Output of a DFT surrogate for possibly hypothetical materials (not calculations)

[ML-HSE06] Au2S3(311) (Fdd2), from the bulk band edges: ionization energy = 6.37 eV
[ML-HSE06 + spin-orbit coupling] InxGa1−xP (x = 0.4375)/In0.25Al0.5625Ga0.1875As0.75P0.25 interface, pseudomorphic on GaAs(001) (remark: this method failed a lab check): hole barrier from the first layer into the second = -0.13 eV
[ML-r2SCAN with HSE06's shift] Al21.6Sc18.4O60 glass (remark: a learned potential made the glass; this method failed a lab check): predicted Tauc gap = 5.75 eV
[ML-r2SCAN] La3Sc3Te4PdPt (R3m): plasma frequency = 1.65 eV
[ML-r2SCAN+rVV10] zinc-carbon glass (5 at.% Zn and 95 at.% C, ρ = 2.103 g/cm³) (remark: a learned potential made the glass): formation energy = 0.56 eV/atom
[ML-r2SCAN+rVV10 with HSE06 band edges] NaErS2(10-14) grown on MgTiO3(10-14) (remark: 4f levels left out): valence offset (film less substrate) = 2.38 eV
[ML-r2SCAN+rVV10] Nb-terminated NbB2(0001) covered by Cd(0001) (remark: this method failed a lab check): work of separation = 2.95 J/m²
[ML-r2SCAN] C12H9BrO(22-1) (Cc): ionization energy = 5.43 eV
[ML-r2SCAN] Ti2Ga2N (Cm), Ga and Ti on each other's sites, charge: 0: energy to exchange two nearby atoms = 2.83 eV
[an ML model of a dielectric-dependent hybrid + spin-orbit coupling] PbTiO3/AgNbO3 interface, pseudomorphic on La0.5Y0.5Al0.25Sc0.75O3(001) (remark: this method failed a lab check): electron barrier from the first layer into the second = -0.44 eV
[ML-r2SCAN, quasi-harmonic to first order] Na2PbO3 (Cmc21): mean linear thermal expansion at 300 K by r2SCAN = 16.6 10⁻⁶/K
[ML-r2SCAN] Sc2B3N5 (P21), temperature: 300: mean lattice thermal conductivity with one isotope of each element at 300 K by the Boltzmann equation in r2SCAN = 10.4 W/(m K)